Learned estimates of DFT results for real and hypothetical materials.

ML-r²SCAN+U run on monoclinic La2NiGeO6 (space group P21/c) finished: longitudinal sound speed = 6.32 km/s